{"compound": "tetragonal TlMg7Be8S16", "space_group": "P-4", "system": "point defect Li_{Mg}", "method": "ML-HSE06 hybrid DFT", "remark": "further charges may be stable", "transition level above valence band (0/-1) [eV]": 0.5}
{"compound": "tetragonal BaMgBiF", "space_group": "P4/nmm", "system": "point defect Pm_{Bi}", "method": "an ML model of the study of a defect (r2SCAN+rVV10, against HSE06's band edges)", "remark": "further charges may be stable", "defect's formation energy in mid-gap, under the growth that favours it [eV]": 2.9}
{"compound": "monolayer PdSe2 on Ta(110)", "method": "ML-r2SCAN+rVV10 with HSE06 band edges", "remark": "this method failed a lab check", "electron barrier [eV]": 1.2}
{"compound": "Zn5Te4S", "space_group": "I-4", "system": "Zn vacancy", "method": "ML-HSE06 hybrid DFT", "remark": "further charges may be stable", "transition level above valence band (+1/0) [eV]": 0.0}
{"compound": "Be on c-BN(001)", "method": "ML-r2SCAN meta-GGA", "interface energy [J/m²]": 2.3}
{"compound": "triclinic MgMn9ZnO11", "space_group": "P-1", "method": "ML-r2SCAN+U", "bulk modulus [GPa]": 152}
{"compound": "trigonal Sr6YZnGa8Ir2(0001) slab", "space_group": "P3m1", "method": "ML-RPBE", "adsorption energy of N by RPBE [eV]": -0.4}
{"compound": "rhombohedral Cd17Tl2", "space_group": "R-3m", "method": "ML-r2SCAN meta-GGA", "energy of formation [eV/atom]": 0.0}